Machine-learning estimates, not calculations

When the F_i-Mg_C complex in cubic diamond (C) is calculated with ML-estimated hybrid DFT (HSE06) (remark: shallow levels aren't counted), the transition level above valence band (0/-1) is 1.85 eV.
When the P_In-Mn_Ga complex in ZnGaInO4 (P2/m) (ordered alloy) is calculated with surrogate hybrid DFT (HSE06) (remark: shallow levels aren't counted), the transition level above valence band (+2/0) is 2.78 eV.
We ran ML-estimated hybrid DFT (HSE06) on the H_i-Cu_i complex in sapphire (Al2O3) (remark: shallow levels aren't counted) and found that its transition level above valence band (0/-2) is 7.71 eV.
When interstitial Cr next to interstitial H in CuAu-I ordered InGaAs2 (P-4m2) (an ordered alloy) is calculated with surrogate hybrid DFT (HSE06) (remark: shallow levels aren't counted), the transition level above valence band (+1/0) is 0.53 eV.
When the Va_N-Se_N complex in β-Si3N4 is calculated with estimated hybrid DFT (HSE06) (remark: shallow levels aren't counted), the transition level above valence band (+2/+1) is 2.01 eV.
We ran ML-hybrid DFT (HSE06) on the H_i-I_O complex in cubic Y2O3 (remark: shallow levels aren't counted) and found that its transition level above valence band (+4/+3) is 0.2 eV.
When the Va_Ga-Lu_Ga complex in GaN is calculated with ML-hybrid DFT (HSE06) (remark: shallow levels aren't counted), the transition level above valence band (+1/0) is 0.61 eV.
When the Va_Ga-Va_Ga complex in GaP is calculated with ML-predicted hybrid DFT (HSE06) (remark: shallow levels aren't counted), the transition level above valence band (-2/-3) is 1.35 eV.